Approximate values from a learned model for real and hypothetical materials (not first-principles results):

Q: What does ML-r2SCAN give for Al₁₁Zr₄Si [#47]?
A: The interband ε2 (0.5 eV) is 39.6.

Q: What does ML-r2SCAN give for LaAs3B2 [P6/mmm]?
A: The sunlight absorbed by an opaque piece is 52.7 %.

Task: estimate the ML-r2SCAN result for Ga₂Bi₂CaO₇ [#5].
Answer: largest clamped film e31f 0.62 C/m²

Q: What does ML-r²SCAN with HSE06 band edges give for a vacant Cu site (VCu) in GaCu₂BS₄ [#82] (growth conditions most conducive to defect formation) (remark: further charges may be stable)?
A: The formation energy with Fermi level at valence band top (charge 0) is 0.84 eV.

Task: estimate the ML-r2SCAN result for IrMg₂Sc₃ [#65].
Answer: elastic constant (C11) 130 GPa

Task: estimate the ML-r2SCAN result for RaY2O4 [Pnma] (at 300 K).
Answer: lattice thermal conductivity in 100 nm grains 3.55 W/(m K)

Task: estimate the ML-r2SCAN result for SnAgLa₂ [#225].
Answer: plasmonic quality −ε1/ε2 at 633 nm 0.02

Q: What does ML-r²SCAN with spin–orbit coupling give for TaAg₂PO₆ [#123]?
A: The r2SCAN gap with the coupling is 1.86 eV.

Task: estimate the ML-r²SCAN shifted to the HSE06 gap result for CuCsSr₂F₈ [#2].
Answer: refractive index at long wavelengths 1.538

Task: estimate the ML-PBEsol result for BiNb [#109].
Answer: states at Fermi level 0.280 per eV per atom

Q: What does ML-r2SCAN give for TmTbCsHS₃ [#8] (at a temperature of 300 K)?
A: The lattice thermal conductivity (c) is 2.02 W/(m K).

Task: estimate the ML-r2SCAN result for Ga₂K₃F₉ [#194].
Answer: r2SCAN gap without the coupling 6.89 eV

Q: What does ML-r2SCAN give for ZnLiAg₃TeO₆ [#5]?
A: The predicted band gap with spin-orbit coupling is 0.76 eV.

Task: estimate the ML-r²SCAN+rVV10 result for SnZnLi₂Se₄ [#121].
Answer: highest phonon frequency 396 cm-1

Task: estimate the ML-r2SCAN result for TlIr₂Mg [#225].
Answer: net magnetic moment 0.000 μB per atom

Task: estimate the ML-r2SCAN result for Ag₂Te₂O₇ [#2].
Answer: predicted least direct gap slope with log volume 0.17 eV

Task: estimate the ML-r²SCAN+rVV10 result for amorphous Al₂O₃–Lu₂O₃–ZnO (49.5 mol% Al₂O₃, 41 mol% Lu₂O₃, 9.5 mol% ZnO) (remark: a learned potential made the glass).
Answer: mean bond length 2.032 Å

Task: estimate the ML-r²SCAN+rVV10 result for C₆H₄N₂O₁₀Zn [#65] (at a temperature of 300 K).
Answer: lattice thermal conductivity (c) 2.71 W/(m K)

Q: What does ML-r2SCAN give for CuGe₅Al₄ [#71]?
A: The formation energy with spin-orbit coupling is 0.03 eV/atom.

Q: What does ML-r²SCAN+U give for MoMn₃Tl₂O₁₂ [#12]?
A: The density is 6.36 g/cm³.

Q: What does ML-r²SCAN+U give for GaRbF₆ [#148]?
A: The hole mass (in the ab plane) is 19.5 m_e.

Q: What does ML-r2SCAN give for Rh₃Mg₂Si₂ [#160]?
A: The states at the Fermi level is 0.482 per eV per atom.

Task: estimate the ML-r²SCAN+rVV10 result for AgAsSCl₂ [#63].
Answer: cohesive energy 2.92 eV/atom

Q: What does ML-r2SCAN give for La₂GeSe₅ [#15]?
A: The electronic polarisability is 37.1 Å³ per formula unit.